Neural-network predictions for possibly hypothetical materials (not simulated directly)

Calculations on Al(111) on In2O3(01−12) (corundum structure) with ML-r2SCAN+rVV10 with HSE06 band edges yield an electron Schottky barrier of -0.6 eV.